Surrogate-model predictions

ML-r²SCAN+rVV10 gives I41md TaP(103) on P21/c HfO2(10-1) (remark: this method failed a lab check: work of separation) an ideal work of separation of 1.1 J/m^2.
ML-r²SCAN+rVV10 gives P63/mmc Ho(10-11) on I4/mmm ZrH2(112) an ideal work of separation of 2.4 J/m^2.
ML-r²SCAN+rVV10 gives a V (110) coating on Si2N2O (010) (remark: this method failed its lab check) an ideal work of separation of 3.1 J/m^2.
ML-r²SCAN+rVV10 predicts that Ti(0001) on TiAl-ended Ti3AlN(111) (antiperovskite structure) (remark: this method has passed no lab check, and failed one on pairs that react) has an ideal work of separation of 4.4 J/m^2.
ML-r²SCAN+rVV10 predicts that the I-4 Ni3P (100)/Fd-3m LaNi2 (111) interface has an ideal work of separation of 3 J/m^2.
ML-r²SCAN+rVV10 predicts that the I4/mcm Co2B (101)/Pm-3m HoRh (110) interface has an ideal work of separation of 3.7 J/m^2.
ML-r²SCAN+rVV10 predicts that Fm-3m Al(111) on P6/mmm SrAg5(11-21) has an ideal work of separation of 1.8 J/m^2.
ML-r²SCAN+rVV10 gives Pnma Pt2Ge3(201) on Fm-3m PrH2(111) an ideal work of separation of 2 J/m^2.
ML-r²SCAN+rVV10 predicts that P-3m1 Ta2C(01-11) on R-3 SbI3(10-11) (remark: this method failed a lab check: work of separation) has an ideal work of separation of 1.6 J/m^2.
ML-r²SCAN+rVV10 predicts that the Pm-3m TmAu (111)/P4/mmm Ba2Nb5O9 (001) interface has an ideal work of separation of 2.3 J/m^2.
ML-r²SCAN+rVV10 predicts that the Pnma YF3 (010)/Pa-3 ZnSe2 (100) interface has an ideal work of separation of 0.3 J/m^2.
ML-r²SCAN+rVV10 gives the R-3m YOF (01-12)/R-3m RbDyO2 (10-14) interface an ideal work of separation of 1 J/m^2.
ML-r²SCAN+rVV10 gives the I4/mmm SrO2 (001)/Pm-3m K3OI (100) interface an ideal work of separation of 0.6 J/m^2.
ML-r²SCAN+rVV10 gives I41/amd WB(112) on R-3m RbLaS2(10-14) (remark: this method failed a lab check: work of separation) an ideal work of separation of 1.2 J/m^2.
ML-r²SCAN+rVV10 gives Pnnm CrB4(001) on I4/mcm W2B(211) an ideal work of separation of 5.1 J/m^2.
ML-r²SCAN+rVV10 predicts that Fm-3m Pd(100) on Pm-3m HoRh(111) has an ideal work of separation of 3.9 J/m^2.
ML-r²SCAN+rVV10 gives the P63/mmc Re (10-11)/Pm-3m ScAl3 (111) interface an ideal work of separation of 4.6 J/m^2.
ML-r²SCAN+rVV10 predicts that I4/mmm Na2HgO2(001) on P-421m BaSe3(001) has an ideal work of separation of 0.2 J/m^2.
ML-r²SCAN+rVV10 predicts that the Fm-3m DyH2 (111)/Fd-3m C (100) interface (remark: this method failed a lab check: work of separation) has an ideal work of separation of 3.8 J/m^2.
ML-r²SCAN+rVV10 predicts that Fm-3m KF(100) on P4/nmm BaHI(001) has an ideal work of separation of 0.1 J/m^2.
ML-r²SCAN+rVV10 predicts that the Pmn21 Cu3PSe4 (010)/Cmcm BaZnOS (010) interface has an ideal work of separation of 0.7 J/m^2.
ML-r²SCAN+rVV10 predicts that the P63/mmc Ti (0001)/Pm-3n Mo3Si (100) interface has an ideal work of separation of 5.2 J/m^2.
ML-r²SCAN+rVV10 predicts that a NiAl (110) coating on B-terminated MoB2 (0001) (remark: this method has passed no lab check, and failed one on pairs that react) has an ideal work of separation of 3.3 J/m^2.
ML-r²SCAN+rVV10 predicts that the P3121 Te (10-10)/Pnma ThSe2 (101) interface has an ideal work of separation of 0.3 J/m^2.